These calculated values have been blurred a little, so none is exact.

Density functional theory with approximate r2SCAN+rVV10 puts the work per unit area to separate the interface into two free surfaces for TaO₂(110) [P4₂/mnm] with a NbN(100) [Fm-3m] overlayer at about 1.8 J/m².
System: Fd-3m Y2Ti2O7(110) on P-3m1 Ba3MgNb2O9(11-20); functional: approximate r2SCAN+rVV10; work per unit area to separate the interface into two free surfaces: 1.46 J/m².
For reference, the approximate r2SCAN+rVV10 work per unit area to separate the interface into two free surfaces for ZnGeP₂(101) [I-42d] with a RuAs₂(010) [Pnnm] overlayer is about 0.9 J/m².
In the approximate r2SCAN+rVV10 description of CuTe(001) [Pmmn] with a ZrSi(001) [Cmcm] overlayer, the work per unit area to separate the interface into two free surfaces is 0.55 J/m².
At the approximate r2SCAN+rVV10 level, the work per unit area to separate the interface into two free surfaces for P63/mmc VP(10-10) on R-3m Sr2NBr(10-11) (remark: this method failed a lab check: work of separation) is about 0.94 J/m².
The entry for ZnCN₂(110) [I-42d] with a KMgF₃(110) [Pm-3m] overlayer records the approximate r2SCAN+rVV10 work per unit area to separate the interface into two free surfaces as 0.75 J/m².
Result for K₃P(0001) [P6₃/mmc] with a CrB(021) [Cmcm] overlayer (remark: this method failed a lab check: work of separation), approximate r2SCAN+rVV10 level, work per unit area to separate the interface into two free surfaces: about 1.8 J/m².
The approximate r2SCAN+rVV10 prediction for the work per unit area to separate the interface into two free surfaces of TiO₂(110) [P4₂/mnm] with a CdSnP₂(101) [I-42d] overlayer is about 0.52 J/m².
Turning to Pnma HfSi(001) on P4/mbm Nb3B2(100), the approximate r2SCAN+rVV10 work per unit area to separate the interface into two free surfaces amounts to about 3.4 J/m².
The approximate r2SCAN+rVV10 prediction for the work per unit area to separate the interface into two free surfaces of MgTe(11-20) [P6₃mc] with a LaAlO₃(11-20) [R-3c] overlayer is 0.7 J/m².
The approximate r2SCAN+rVV10 work per unit area to separate the interface into two free surfaces for InSe(0001) [P-6m2] with a SrWO₄(101) [I4₁/a] overlayer is about 0.65 J/m².
Estimated work per unit area to separate the interface into two free surfaces for Ba₅Ta₄O₁₅(0001) [P-3m1] with a MoSe₂(0001) [P6₃/mmc] overlayer (approximate r2SCAN+rVV10): about 0.26 J/m².
